Estimates from a network trained on simulations for materials that may not exist:

| Crystal | Space group | Theory | Remark | Result |
|---|---|---|---|---|
| Zr2Ni9Sb | No. 123 | ML-r2SCAN | - | plasma frequency 2.1 eV |
| amorphous aluminum zirconium oxide (Al0.92Zr0.08O1.54) | - | ML-r²SCAN+rVV10 | a learned potential made the glass | Young's modulus 161 GPa |